These calculated values have been blurred a little, so none is exact.

For a system consisting of the molybdenum Σ5(310) boundary with an interstitial carbon impurity at site #1, the approximate r2SCAN (VASP, on a learned potential's structure, cutoff ev: 450, mesh ang: 32, semicore: True) segregation energy per defect is about -2.57 eV.
Using approximate HSE06 hybrid DFT, we find that the binding energy (positive if they attract) (Fermi level at mid-gap) for the complex formed by a substitutional B atom and an interstitial F atom in diamond-cubic germanium is 0.17 eV.
Here the upper bound on the migration barrier (in all three dimensions) for Au migration by the interstitial mechanism in ZrO2 (P21/c, monoclinic, charge +3) is given by approximate r2SCAN meta-GGA as about 3.9 eV.
The binding energy (positive if they attract) (Fermi level at mid-gap) that approximate HSE06 hybrid DFT assigns to the complex formed by a substitutional Sc impurity at the Zr site and a substitutional Si impurity at the Zr site in baddeleyite (zirconia) is 0.24 eV.
The approximate HSE06 hybrid DFT value of the migration barrier (along [0 1 0]) for In hopping between interstitial positions in Ga2O3 (gallium oxide) (C2/m, #12, β-phase, 3+ charge state) (remark: In r2SCAN a form with the displaced host atom further from the guest, or the host further rearranged, lies up to 0.2 eV below the lowest compact form) is about 0.9 eV.
Within approximate r2SCAN (Ansatz, on VASP's structure), the segregation energy from the bulk for Ga for Si in the film (site 5, with 6 Ti and 3 Si as neighbours) at a contact of amorphous Ti0.50Si0.50 on Si, sample 2 comes to about -0.3 eV.
Entry for Al in place of Ge or Si at the interface of Si0.5Ge0.5 on Si(001) (1.69×10¹⁴ per cm²) (remark: the alloy is an ordered stand-in): approximate HSE06 hybrid DFT energy relative to the main interface site (in place of Ge, in the second atomic layer of Si0.5Ge0.5) = about 0.06 eV.
Evaluating the metastable transition level above valence band (0/-1) for the complex formed by a substitutional N impurity at the Se site and the Zn vacancy in cubic zinc selenide (remark: the host may rearrange around N_Se–v_Zn(0); N_Se–v_Zn can rearrange into a lower defect) with approximate HSE06 hybrid DFT gives 1.04 eV.
Modelling 1L-PtTeSe/1L-WSe2 (remark: this method failed a lab check: barrier for holes) with approximate r2SCAN+rVV10 with HSE06 band edges, one finds that the hole barrier from the lower sheet into the upper is 0.5 eV.
Within approximate r2SCAN meta-GGA, the segregation energy per defect for a Σ3(112) grain boundary in Cu with S in hole 1 and O for its tight atom comes to -0.60 eV.
The entry for ZrO2(101) [P42/nmc]/GaSe(0001) [P-6m2] records the approximate r2SCAN+rVV10 with HSE06 band edges conduction offset (film less substrate) as 2.4 eV.
The approximate r2SCAN meta-GGA result for the upper bound on the migration barrier (within the (1 0 0) plane) of diffusion of Hf-site Nb via Hf vacancies in HfO2 (hafnium oxide) (P21/c, #14, monoclinic, 3- charge state) is 3.7 eV.
Within approximate r2SCAN meta-GGA, the migration barrier (in all three dimensions) for N migration by the vacancy mechanism in C (Fd-3m, diamond-cubic, on C's site, paired with a vacancy of C, charge -1, unpaired electrons: 2) (remark: If the spin changes on the way, to 0 unpaired electrons, the barrier in r2SCAN could be as low as 5.76 eV; If the spin changes on the way, to 0 unpaired electrons, the barrier in HSE06 could be as low as 6.05 eV, or lower if opposite spins part) comes to 6.24 eV.
